Cu(111) on MgSiN2(010) (β-NaFeO2 structure) by ML-r²SCAN+rVV10 (remark: this method failed a lab check) => separation work 1.6 J/m²
CrTi2O7 (P-1), (100) surface, from the bulk band edges by ML-HSE06 => E_vac − E_VBM 9.2 eV
SmRu₂Ge₂ (I4/mmm) by ML-r²SCAN => formation energy -0.7 eV per atom
Sm₂Y₄Bi (Pm-3m) by ML-r²SCAN (remark: 4f levels left out) => estimated VBM–CBM gap 0.0 eV
(111)-oriented FeAu₂ surface (Fddd) by ML-r²SCAN => surface energy σ 1.1 J/m²
Sc3SeS3 (I4/m), (100) surface by ML-r²SCAN+rVV10 => work function 3.6 eV
Gd3CuO6 (Ia-3) by ML-r²SCAN+rVV10 => hole effective mass mp* 3.2 m_0
amorphous AlLuO3 on monolayer WSe2 by ML-r²SCAN with hybrid band edges (remark: a learned potential made the glass; this method failed a lab check) => electron tunneling barrier 2.0 eV
LaAgGaTaO₆ (F-43m) by ML-HSE06 => formation energy -2.5 eV per atom
Mo(110) on Si2N2O(010) (sinoite structure) by ML-r²SCAN+rVV10 with HSE06 band edges => n-type barrier height 3.8 eV
NbS₂/1L PtS₂ by ML-r²SCAN+rVV10 with HSE06 band edges (remark: this method failed a lab check) => n-type barrier height 1.8 eV
Si₀.₀₆₂₅Ge₀.₈₄₃₇₅Sn₀.₀₉₃₇₅/InGaP (In fraction 0.3125) heterojunction grown on In₀.₄₃₇₅Ga₀.₅₆₂₅P(001) by ML-HSE06 + spin-orbit coupling (remark: this method failed a lab check) => hole barrier from the first layer into the second layer 1.1 eV
InAlSb (In fraction 0.375)/InAlSb (In fraction 0.75) heterojunction grown on GaSb(001) by ML-HSE06 + spin-orbit coupling (remark: this method failed a lab check) => hole barrier from the first layer into the second layer -0.3 eV
Pu3SnTe2Se6 (P-3m1) by ML-vdW-DF-cx => estimated VBM–CBM gap 0.0 eV
CaYIrTiO₆ (R3) by ML-r²SCAN => formation energy -2.8 eV per atom
MgZnO₂ (P-4m2) by ML-r²SCAN => ε∞ (r2SCAN) 3.5